Machine-learning estimates, not calculations

* 4H-SiC, Cl_C-Clᵢ complex: ML-estimated DFT-HSE06 complex binding energy (positive if bound) for Cl_C• + Clᵢ• ⇌ (Cl_C–Clᵢ)•• 1.63 eV
* HfO2 [Pca21], S on O's site next to Sc on Hf's site: ML-predicted DFT-HSE06 (remark: shallow levels aren't counted) charge-state transition level (5+/3+) referenced to the VBM 1.18 eV